Neural-network predictions for materials that may not exist.

1. tetragonal MoRh4Pt3 (space group I4/mmm, tetragonal): ML-r2SCAN shear elastic modulus 132 GPa
2. P6/mmm ZrB2(0001) on Pnnm PtGe2(110): ML-r2SCAN+rVV10 (remark: this method failed a lab check) work of separation W_sep 3.49 J m-2
3. monoclinic LaCdBi4 (space group P21, monoclinic): ML-r2SCAN+rVV10 E_form -0.39 eV atom⁻¹
4. bilayer of NbFeTe2: ML-r2SCAN+rVV10 (remark: this method failed a lab check) ideal work of separation 0.356 J m-2
5. a-Zr3Cu: ML-r2SCAN (remark: a learned potential made the glass) gravimetric density 6.89 g cm⁻³
6. tetragonal Sr2CaAl (space group P4mm, tetragonal): ML-r2SCAN intraband plasma frequency 2.82 eV
7. monoclinic MoCo3Si4 (space group Pm, monoclinic): ML-r2SCAN, quasi-harmonic to first order r2SCAN-calculated average linear thermal expansivity at room temperature 8.1 ppm/K
8. single-layer PtTe2 on a Mo(100) electrode: ML-r2SCAN+rVV10 energy per unit area to separate the interface into unrelaxed slabs 2.93 J m-2
9. non-crystalline bismuth-boron (41 at.% Bi and 59 at.% B, 2.061 g/cm3): ML-r2SCAN+rVV10 (remark: a learned potential made the glass) energy of formation ΔEf 0.29 eV atom⁻¹
10. ScMgRh2Al2 (space group P-3m1): ML-r2SCAN intraband plasma frequency 5.05 eV
11. trigonal Li2DyRhPd2 (space group P-3m1, trigonal): ML-PBEsol bulk modulus 99 GPa
12. In0.375Ga0.625As0.5Sb0.5/GaAs0.4375Sb0.5625 on In0.75Al0.25As(001): ML-HSE06 + spin-orbit coupling (remark: this method failed a lab check) conduction band discontinuity ΔEc (positive if higher in GaAs0.4375Sb0.5625) 0.14 eV